Estimates for ideal, clean interfaces

{"formula": "Ni₃C(10-14) [R-3c]/MgV₂O₆(10-1) [C2/m]", "xc": "surrogate r²SCAN+rVV10", "remark": "this method failed a lab check: work of separation", "work of separation W_sep [J m⁻²]": 1.71}
{"formula": "VH₂(111) [Fm-3m]/Li₂Te(111) [Fm-3m]", "xc": "surrogate r²SCAN+rVV10", "remark": "this method failed a lab check: work of separation", "work of separation W_sep [J m⁻²]": 0.41}
{"formula": "Zr₂Si(001) [I4/mcm]/NiGe(001) [Pnma]", "xc": "surrogate r²SCAN+rVV10", "work of separation W_sep [J m⁻²]": 3.56}
{"formula": "SrTiO₃(110) [Pm-3m]/CaGeN₂(110) [I-42d]", "xc": "surrogate r²SCAN+rVV10", "work of separation W_sep [J m⁻²]": 1.25}